Estimates for ideal, clean interfaces

Within surrogate r²SCAN+rVV10, Fm-3m InTe(100) on P63/mmc Cd(10-11) is found to have a work of separation W_sep of 0.76 J m-2.
Within surrogate r²SCAN+rVV10, Fm3̄m YSe (100)/F4̄3m InAs (100) (remark: this method failed a lab check: work of separation) is found to have a work of separation W_sep of 1.02 J m-2.
Within surrogate r²SCAN+rVV10, Pm3̄n Cr₃Si (110)/R3̄m Y₂C (101̄4) is found to have a work of separation W_sep of 3.75 J m-2.
the interface between Pb (111) and OsB₂ (210) was studied in surrogate r²SCAN+rVV10 (remark: this method has passed no lab check, and failed one on pairs that react), where its work of separation W_sep equals 1.53 J m-2.
Within surrogate r²SCAN+rVV10, P6₃/mmc LiNbO₂ (0001)/P3̄m1 SnS₂ (0001) is found to have a work of separation W_sep of 0.91 J m-2.
Within surrogate r²SCAN+rVV10, P4/nmm Bi₂OS₂ (001)/I4₁/a BaWO₄ (001) is found to have a work of separation W_sep of 0.6 J m-2.
P6/mmm YSi2(11-20) on Pnma BaCu2S2(100) was studied in surrogate r²SCAN+rVV10 (remark: this method failed a lab check: work of separation), where its work of separation W_sep equals 1.88 J m-2.
Within surrogate r²SCAN+rVV10, R3̄c LaCuO₃ (112̄0)/P3̄m1 CaMg₂Bi₂ (101̄1) (remark: this method failed a lab check: work of separation) is found to have a work of separation W_sep of 1.76 J m-2.
Fd-3m YIr2(111) on I-42d CuBSe2(103) was studied in surrogate r²SCAN+rVV10 (remark: this method failed a lab check: work of separation), where its work of separation W_sep equals 2.6 J m-2.
Within surrogate r²SCAN+rVV10, Pn3̄m Cu₂O (110)/Imma BaPbO₃ (001) is found to have a work of separation W_sep of 1.69 J m-2.
Within surrogate r²SCAN+rVV10, P6₃/mmc Er (0001)/P3̄m1 Hf₂N₂S (0001) (remark: this method failed a lab check: work of separation) is found to have a work of separation W_sep of 3.4 J m-2.
Within surrogate r²SCAN+rVV10, I4₁/amd Mo₂N (001)/I4̄ ZnIn₂Te₄ (100) (remark: this method failed a lab check: work of separation) is found to have a work of separation W_sep of 1.65 J m-2.